Machine-learned estimates follow: all values approximate what the named method would give, and none is a calculation or measurement. Some random noise has been added.

For the Cu(111)/TiSi-ended Mn5Si3-type Ti5Si3(10-11) junction incorporating 0.43 ML of F (remark: this method has passed no lab check, and failed one on pairs that react), ML-predicted r2SCAN+rVV10 gives the relaxed work of separation (impurity left on the energetically preferred surface) as 0.95 J/m².
The binding energy (neutral pair relative to its separate neutral parts, positive if bound) that ML-predicted HSE06 assigns to the nearest-neighbour configuration of Mn substituting for Zn and the vanadium interstitial in ZnO (P63mc) is 2.7 eV.
Within ML-predicted HSE06, the binding energy (separated minus paired, all defects neutral) for one Ta atom in an interstitial position with Bi at a site normally held by Ga as its nearest neighbour in zinc-blende GaP comes to 1.0 eV.
Note on the Pb/Si(001) heterointerface hosting Sb occupying one Si site (remark: an idealized interface): energy of segregation (dopant at the optimal interface site minus dopant in the semiconductor) with ML-predicted r2SCAN is -1.4 eV.
If ML-predicted HSE06 is used for a vacancy left by a missing B atom next to Sb substituting for B in BN (F-43m), the resulting neutral-pair binding energy (positive when the pair is more stable than its separate neutral parts) is 5.96 eV.
When the complex formed when an extra Al atom between lattice sites joins the vacancy-dopant cluster Be4V in Ge (Fd-3m) (remark: all defects neutral) is treated with ML-predicted HSE06, the stepwise interstitial binding energy is about 3.1 eV.
For a system consisting of Au at an interstitial site immediately neighbouring the H_Si substitutional defect in SiGe, ordered as zinc blende (the real alloy is random), the ML-predicted HSE06 neutral complex binding energy is 3.3 eV.
The ML-predicted r2SCAN+rVV10 work of separation after relaxation for Sn(100) in contact with LiTaO3(10-10) (lithium niobate structure) across an interface containing B at an areal density of 7.8 nm^-2 (remark: this method failed a lab check: a work of adhesion's change between two substrates) is 0.8 J/m².
Method: ML-predicted r2SCAN; property: work of separation after relaxation; structure: the Nb(110)/YF3(010) (β-YF3 structure) stack with F at 8.4 atoms per nm² between the layers (remark: not checked against measurements); value: about 0.47 J/m2.
Based on ML-predicted HSE06, the association energy (energy released on pairing, with all species neutral) for a pair of adjacent defects in InP comprising Ca substituting for In and interstitial C is estimated at 1.3 eV.
For a system consisting of interstitial C as a nearest neighbour of one N atom in an interstitial position in GaN, the ML-predicted HSE06 pairing energy (isolated neutral defects minus neutral pair, positive if bound) is about 2.73 eV.
The ML-predicted r2SCAN number for the relaxed separation work (lower of the values for leaving the impurity on the film or on the substrate) of quartz-type SiO2(0001) coated with Mo(110), with F at 3/4 monolayer coverage at the boundary (remark: not checked against measurements) is 0.11 J/m2.
Within ML-predicted r2SCAN+rVV10, the interfacial work of separation for the Zn(0001)/ζ-Fe2N-type W2C(101) interface after the addition of O at a coverage of 3/4 ML (remark: this method has passed no lab check, and failed one on pairs that react) comes to 0.8 J/m2.
In ML-predicted r2SCAN, the solute segregation energy (energy with the dopant at its preferred interface site less that with it in the semiconductor) associated with one Pd atom in an interstitial position at the boundary between SiGe(001) and a film of Yb3Ge5 (remark: an idealized interface) is about -2.4 eV.
